Surrogate-model predictions for possibly hypothetical materials (not first-principles results).

1. Lu0.41Y0.3Si0.15Hf0.14O1.645 glass: ML-r2SCAN+rVV10 (remark: a learned potential made the glass) density 7.15 g/cm³